Within ML-r²SCAN with HSE06 band edges, the Cr$_{Si}$ defect in Fe$_3$Al$_2$Si$_3$ (No. 2) (remark: further charges may be stable) is found to have a (+/0) donor level above the valence band of 0.12 eV. The Te$_{Sb}$ defect in AlSn$_2$SbO$_8$ (No. 46) was studied in ML-r²SCAN with HSE06 band edges (remark: further charges may be stable), where its (+/0) donor level above the valence band equals 2.92 eV.